Compound  Space group  Case  Method  Remark  Result
Sr2CaBi2(10-11)  P-3m1  -  ML-r²SCAN+rVV10  -  surface energy σ 0.50 J/m^2
Fm-3m SrS(100) on P-3m1 AgScSe2(10-10)  -  -  ML-r²SCAN+rVV10 with HSE06 band edges  -  valence band offset ΔEv (positive if lower in the substrate) -0.95 eV
TbAl2Ge2  P-3m1  -  ML-r2SCAN meta-GGA  -  electrical resistivity at 300 K 17.6 μΩ·cm
Dy3In3Te2WO18  P-31c  -  ML-r²SCAN+U  -  enthalpy of formation -2.37 eV per atom
Na4SiO4(001)  P-1  from the bulk band edges  ML-r²SCAN+U  -  E_vac − E_VBM 4.17 eV
ScNbFeAl3  R-3m  -  ML-r2SCAN meta-GGA  -  rigidity modulus 92 GPa
Ti3NbZn2  P-3m1  (11-20) surface  ML-r2SCAN meta-GGA  -  r2SCAN-calculated fluorine adsorption energy ΔE_F -2.77 eV
Ca8Zn7BeO16  Cm  -  ML-HSE06 hybrid DFT  -  estimated bandgap 3.79 eV
Ta2Ag3SnN5O12  P63  at T = 300 K  ML-r2SCAN meta-GGA  -  lattice thermal conductivity κl in the absence of isotopic disorder 0.80 W/m-K
amorphous silicon-carbon-nitrogen-hydrogen (20 at.% Si, 55 at.% C, 6 at.% N and 19 at.% H, 2.228 g/cm3)  -  -  ML-r²SCAN+rVV10  a learned potential made the glass  Young's modulus 165 GPa
Y4Lu6Si15N20O15  P-421m  at 300 K  ML-r2SCAN meta-GGA  -  lattice thermal conductivity κl in the absence of isotopic disorder 3.04 W/m-K
MgAuF6  Pcca  -  ML-r²SCAN+rVV10  -  enthalpy of formation -2.10 eV per atom